# ML estimates for materials that may not exist (not simulated directly)

We ran ML-r2SCAN+rVV10 on zinc tantalum tungsten nitride (ZnTaWN3) (P3m1) and found that its formation energy is -0.73 eV/atom.

We ran ML-DFT (r2SCAN) on Sr2NbGa4Al3 (P-4m2) and found that its formation energy is -0.35 eV/atom.